# Machine-learning estimates for real and hypothetical materials (not simulated directly)

Na4RhF7 (Cm, #8); ML-r2SCAN shifted to the HSE06 gap; predicted absorption threshold measured from the band-gap energy: 0.183 eV
C18H18O (P2_1, #4); ML-r2SCAN+rVV10 shifted to the HSE06 gap; predicted absorption threshold measured from the band-gap energy: 0.050 eV
LiNbSnSbAt (Pbca, #61); ML-r2SCAN shifted to the HSE06 gap; predicted absorption threshold measured from the band-gap energy: 0.284 eV
C6H6BrNaO3S (P21/c); ML-r2SCAN+rVV10 shifted to the HSE06 gap; predicted absorption threshold measured from the band-gap energy: 0.064 eV
LaVO5 (Pnma, #62); ML-r2SCAN+U shifted to the HSE06 gap; predicted absorption threshold measured from the band-gap energy: 0.129 eV
CsBi2Br7 (P-1, #2); ML-r2SCAN shifted to the HSE06 gap+SOC; predicted absorption threshold measured from the band-gap energy: 0.052 eV
K2Si2S5 (C2/c, #15); ML-r2SCAN+rVV10 shifted to the HSE06 gap; predicted absorption threshold measured from the band-gap energy: 0.208 eV
Rb2Co2Ge3O10 (P-1, #2); ML-r2SCAN shifted to the HSE06 gap; predicted absorption threshold measured from the band-gap energy: 0.043 eV
Ba2CaB6O12 (R-3c, #167); ML-r2SCAN shifted to the HSE06 gap; predicted absorption threshold measured from the band-gap energy: 0.532 eV
C3H8OBr2 (P2_12_12, #18); ML-r2SCAN+rVV10 shifted to the HSE06 gap; predicted absorption threshold measured from the band-gap energy: 0.104 eV
Ag3P3Pd2C10O3 (P3, #143); ML-r2SCAN shifted to the HSE06 gap; predicted absorption threshold measured from the band-gap energy: 0.499 eV
CsNH2SeO3 (Pnma, #62); ML-r2SCAN shifted to the HSE06 gap; predicted absorption threshold measured from the band-gap energy: 0.530 eV